Ba$_2$ZnSbP (P2$_1$/m) by ML-r²SCAN => r2SCAN gap without SOC 0.65 eV
C36H36N2Au2 (P-1) by ML-r²SCAN => r2SCAN gap without SOC 3.29 eV